tetragonal Ba2Mg2TiP4 (P42/mcm, no. 132), Ti-on-Mg antisite defect, under the most favorable growth conditions for the defect; ML-r²SCAN+rVV10 with HSE06 band edges (remark: further charges may be stable); energy of defect formation with the Fermi level at the gap centre 0.23 eV
tetragonal Ba3NaMg9MnGe7 (P4/mmm, no. 123); ML-r2SCAN meta-GGA; predicted bandgap 0.00 eV
orthorhombic C24H18N4 (Fmmm, no. 69); ML-r²SCAN+rVV10; hole effective mass m_h* 2.96 mₑ
orthorhombic Y2Pt3Si5 (Cmc21, no. 36), neutral Y vacancy, μ_Y at the Y-rich limit; ML-r2SCAN meta-GGA; energy of formation 3.62 eV
Na3Bi2PuS6 (C2/m), interstitial H; an ML model of the study of a defect (r²SCAN+rVV10, against HSE06's band edges) (remark: further charges may be stable); formation energy of the defect with the Fermi level at mid-gap, under growth conditions that favour it 1.46 eV
monoclinic Mn6(P3O10)(P2O7)2 (P21/m, no. 11); ML-r²SCAN+U; predicted bandgap 0.10 eV
Ir3TiO8 (P-1); ML-r2SCAN meta-GGA; shear elastic modulus 94 GPa
orthorhombic cesium tetrathioarsenate (Cs3AsS4) (Pbcm, no. 57), temperature: 300; ML-r2SCAN meta-GGA; directionally averaged lattice thermal conductivity κ_l at 300 K for a monoisotopic composition (Peierls–Boltzmann equation, r2SCAN) 0.34 W m⁻¹ K⁻¹
melt-quenched amorphous Ge44Se28S28; ML-r²SCAN+rVV10 (remark: a learned potential made the glass); Young's modulus E 27.1 GPa
Ba2PtGe (R3m); ML-r²SCAN+rVV10; ω_p 2.37 eV
CrVO4-type InVO4(010)/orthorhombic ZnGeN2(010) junction; ML-r²SCAN+rVV10 with HSE06 band edges; ΔE_v (InVO4 relative to ZnGeN2) -1.48 eV
melt-quenched amorphous Ge13As20Se67; ML-r²SCAN+rVV10 (remark: a learned potential made the glass); Young's modulus E 13.7 GPa
LaPd3/ZnO(10-10) Schottky junction; ML-r²SCAN with HSE06 band edges (remark: this method failed a lab check); E_c − E_F at the interface -0.31 eV
tetragonal TiCa2O4 (P42/mbc, no. 135), Ca-site La, under the most favorable growth conditions for the defect; ML-r²SCAN with HSE06 band edges (remark: further charges may be stable); energy of defect formation with the Fermi level at the gap centre -1.50 eV
orthorhombic CuAsSe3 (Cmc21, no. 36); ML-r²SCAN+rVV10; ω_p 2.59 eV
melt-quenched amorphous 36.6Al2O3–47.3SiO2–16Y2O3 (mol%); an ML model of a learned potential; density 3.22 g/cm³
orthorhombic Mn2CrSe2 (Ibam, no. 72); ML-HSE06 hybrid DFT; predicted bandgap 1.67 eV
cubic LiBe2Co5NiIr (Fm-3m, no. 225); an ML model of the bands' velocities (r²SCAN, with PBEsol's spin-orbit correction); plasma energy ħω_p (r2SCAN) 4.54 eV
orthorhombic CaTiO3(001)/cubic AlP(110) junction; ML-r²SCAN+rVV10 with HSE06 band edges; ΔE_v (CaTiO3 relative to AlP) -3.21 eV
orthorhombic Ca3Al2As4 (Pnnm, no. 58), (231) surface plane; ML-r²SCAN+rVV10; surface energy per unit area 0.85 J m-2
tetragonal neodymium oxyfluoride (NdOF) (P4/nmm, no. 129), O-on-F antisite defect; ML-r²SCAN with HSE06 band edges (remark: further charges may be stable; 4f levels left out); (0/−) CTL above the VBM 1.25 eV
amorphous SiO2/HfO2 with a mixed-oxide dipole layer (75% Nb, 25% W); ML-r2SCAN meta-GGA (remark: a learned potential made the glass; this method failed a lab check; the HfO2 is largely crystalline); change in threshold voltage -0.226 V
tetragonal BaGa4Sb2O12 (I4/m, no. 87); ML-r2SCAN meta-GGA; shear elastic modulus 61 GPa
triclinic In2SnTiO6 (P-1, no. 2), Ti/Sn site exchange, charge: 0; ML-r2SCAN meta-GGA; ΔE for site exchange of a nearby atom pair 0.64 eV